Machine-learning estimates, not calculations

We ran estimated HSE06 on a complex of one C atom in an interstitial position and one Cr atom in an interstitial position at nearest-neighbour separation in diamond-cubic Ge and found that its binding energy of the complex formed via C_i(-1) + Cr_i(+1) → C_i–Cr_i(0) is 1.81 eV.
When the nearest-neighbour configuration of the Cu_Ga substitutional defect and In substituting for Ga in hexagonal GaN is calculated with ML-HSE06, the binding energy (Fermi level at mid-gap) is 0.03 eV.
We ran ML-estimated HSE06 on the Re_Sn-Y_Sn pair in alpha-SnO and found that its Fermi-level-dependent binding energy at the conduction band's bottom is -0.03 eV.
We ran ML-HSE06 on a complex of Ca substituting for In and interstitial F in bixbyite In2O3 and found that its stabilization energy of the pair in Ca_In(-1) + F_i(-1) → Ca_In–F_i(-2) is -0.02 eV.
We ran ML-HSE06 on one S atom in place of a host O atom directly beside Mg substituting for Hf in o-HfO2 [Pca21] and found that its binding energy (positive if they attract) (Mg_Hf(-2) + S_O(0) → Mg_Hf–S_O(-2)) is 0.57 eV.
We ran ML-estimated HSE06 on N at a P site paired with Ti in place of one In atom in zinc-blende InP and found that its charge-neutral pair binding energy is 0.13 eV.
When the Mn_Ge substitutional defect and a single Be atom replacing Ge side by side in quartz-type GeO2 is calculated with ML-predicted HSE06, the fixed-charge binding energy for Be_Ge(0) + Mn_Ge(+1) → Be_Ge–Mn_Ge(+1) is 0.92 eV.
When substitutional Ba on the B sublattice next to an extra, interstitial Co atom in hexagonal BN is calculated with surrogate HSE06, the energy gain upon Ba_B(-1) + Co_i(+1) → Ba_B–Co_i(0) is 2.1 eV.